Machine-learning estimates, not calculations

surrogate HSE06 predicts that the Se_Si-Cu_i pair in diamond cubic Si in Fd-3m (remark: shallow levels aren't counted) has a +1/0 level below the conduction band minimum of 0.25 eV.

ML-estimated HSE06 predicts that the nearest-neighbour configuration of As on the N sublattice and one As atom in place of a host N atom in wurtzite AlN in P63mc has a charge-conserving binding energy for As_N(+1) + As_N(+2) → As_N–As_N(+3) of 0.98 eV.

estimated r2SCAN gives Ba_C with a neighbouring V_C, q = -2 in 3C-SiC a migration barrier of 4.48 eV.

surrogate HSE06 gives the Si_Ga substitutional defect paired with an empty N lattice site at nearest-neighbour distance in wurtzite GaN in P63mc a binding energy (positive if they attract) (between neutral defects) of 0.3 eV.

surrogate HSE06 predicts that Sn at a site normally held by Si in the first coordination shell of Sn substituting for Si in α-quartz SiO2 in P3221 (remark: shallow levels aren't counted) has a position of the +1/0 level above the VBM of 0.06 eV.

surrogate HSE06 predicts that the 0 state of O_As bound to a nearest-neighbour As vacancy in AlAs (zinc-blende) has a migration energy of 2.64 eV.

ML-estimated HSE06 predicts that the In_Si-O_N complex in β-Si3N4 in P63/m has an equilibrium binding energy at mid-gap of 1.43 eV.

estimated HSE06 predicts that the Zn_O-H_i complex in wurtzite ZnO (remark: shallow levels aren't counted) has a position of the +5/+3 level above the VBM of 0.55 eV.

estimated r2SCAN gives vacancy-assisted Zr on B sites (with V_B), q = +1 in zinc-blende BAs a kinetic barrier to long-range diffusion of 3.89 eV.

ML-predicted HSE06 gives the Mo_La-Si_La pair in hexagonal La2O3 (remark: shallow levels aren't counted) a transition level for -2/-3 relative to the VBM of 4.86 eV.

ML-estimated HSE06 predicts that Na on the Cu sublattice in the first coordination shell of C on the Cu sublattice in cuprite Cu2O has an energy lowering upon pairing, C_Cu(-1) + Na_Cu(0) → C_Cu–Na_Cu(-1) of 0.54 eV.

ML-predicted HSE06 predicts that the nearest-neighbour configuration of one Sn atom in place of a host Ti atom and the Fe-on-Ti substitution in rutile TiO2 has an association energy for Fe_Ti(-2) + Sn_Ti(0) → Fe_Ti–Sn_Ti(-2) of -0.06 eV.